Formula; Space group; Theory; Remark; Result
monolayer ZrS2 on Ni(111); -; ML-r2SCAN+rVV10; -; unrelaxed work of separation 1.60 J/m²
Pt7Cu/3C-SiC(001); -; ML-r2SCAN with HSE06 band edges; this method failed a lab check; electron barrier 0.73 eV
YAl0.5In0.5O3/CaSnO3 heterojunction, strained to GdScO3 (001); -; an ML model of a dielectric-dependent hybrid + SOC; this method failed a lab check; electron barrier from the first layer into the second -2.00 eV
monoclinic CaGeTa2O8; C2; ML-r2SCAN, quasi-harmonic to first order; -; mean linear thermal expansion at 300 K by r2SCAN 7.6 10⁻⁶/K